Surrogate-model predictions

compound, theory, remark, work of separation [J/m²]
I-42d CuGaS2(110) on Fd-3m Ca2Ta2O7(110), ML-predicted r2SCAN+rVV10, -, 0.73
Cu3Au(111) on Mo2B(101) (CuAl2 structure), ML-predicted r2SCAN+rVV10, "this method has passed no lab check, and failed one on pairs that react", 3.49
Y (0001) bonded to OsO2 (110), ML-predicted r2SCAN+rVV10, "this method has passed no lab check, and failed one on pairs that react", 5.15
Fm-3m LaMg3(110) on Cmc21 Rb2S3(100), ML-predicted r2SCAN+rVV10, this method failed a lab check: work of separation, 1.8
Pm-3m Fe4N(100) on Fm-3m NiSi2(111), ML-predicted r2SCAN+rVV10, -, 3.7
tetragonal Zr2Ni (110)/tetragonal CoSn2 (110), ML-predicted r2SCAN+rVV10, -, 4.16
tetragonal Mn2Au (001)/GaSe (0001) [P-6m2], ML-predicted r2SCAN+rVV10, this method failed a lab check: work of separation, 0.93
cubic Nb3Pt (111)/cubic HoMg (100), ML-predicted r2SCAN+rVV10, -, 3.47
orthorhombic V2C (010)/rhombohedral TlBiTe2 (0001), ML-predicted r2SCAN+rVV10, this method failed a lab check: work of separation, 1.6
tetragonal Cu2CdSnTe4 (101)/orthorhombic GeS (100), ML-predicted r2SCAN+rVV10, -, 0.3
cubic TlCl (100)/rhombohedral BaSnF6 (10-10), ML-predicted r2SCAN+rVV10, -, 0.16
Pa-3 PdSb2(110) on Pnnm RuSb2(110), ML-predicted r2SCAN+rVV10, this method failed a lab check: work of separation, 1.79
tetragonal PbF4 (001)/orthorhombic FeAs2 (101), ML-predicted r2SCAN+rVV10, -, 2.83
orthorhombic YSi (010)/hexagonal GaN (0001)A, ML-predicted r2SCAN+rVV10, this method failed a lab check: work of separation, 3.14
cubic Co (100)/tetragonal ZnGa2Se4 (001), ML-predicted r2SCAN+rVV10, this method failed a lab check: work of separation, 2.08
cubic NdCd (110)/cubic VRh3 (100), ML-predicted r2SCAN+rVV10, -, 3.61
orthorhombic NiGe (001)/cubic TmMg (110), ML-predicted r2SCAN+rVV10, -, 2.99
trigonal IrGe4 (10-11)/cubic PbF2 (110), ML-predicted r2SCAN+rVV10, this method failed a lab check: work of separation, 0.44
cubic CuBr (110)/cubic CdF2 (110), ML-predicted r2SCAN+rVV10, -, 0.59
cubic YH2 (111)/tetragonal TiSb2 (112), ML-predicted r2SCAN+rVV10, -, 1.76
GaSe (0001) [P-6m2]/orthorhombic RbO (011), ML-predicted r2SCAN+rVV10, -, 0.25
tetragonal Ta2B (001)/cubic ScAs (100), ML-predicted r2SCAN+rVV10, -, 2.49
Pt3Sn (111) bonded to TaN-terminated Ta2N (10−11), ML-predicted r2SCAN+rVV10, "this method has passed no lab check, and failed one on pairs that react", 3.1
Pd(001) on NbSi2(11−21) (C40 structure), ML-predicted r2SCAN+rVV10, "this method has passed no lab check, and failed one on pairs that react", 4.35
TiAl (101) bonded to BaO-terminated BaTiO3 (001), ML-predicted r2SCAN+rVV10, this method failed a lab check: a work of adhesion's change between two substrates, 0.63
cubic ScRh3 (100)/hexagonal MnAs (10-10), ML-predicted r2SCAN+rVV10, -, 3.27
Tl(0001) on TaN-ended Ta2N(−12−11) (ε-Fe2N structure), ML-predicted r2SCAN+rVV10, "this method has passed no lab check, and failed one on pairs that react", 1.67
Im-3m Fe(111) on P213 CoSi(111), ML-predicted r2SCAN+rVV10, -, 3.74
Nb(110) on Y2O3(110) (bixbyite structure), ML-predicted r2SCAN+rVV10, this method failed a lab check: a work of adhesion's change between two substrates, 1.67
Hf (0001) bonded to NiGe (011), ML-predicted r2SCAN+rVV10, "this method has passed no lab check, and failed one on pairs that react", 3.85
P63/mmc SrAgP(10-14) on Pm-3m Na3OCl(100), ML-predicted r2SCAN+rVV10, -, 0.95
Ni (111) bonded to layered boron nitride-structured BN (0001), ML-predicted r2SCAN+rVV10, this method failed its lab check, 0.39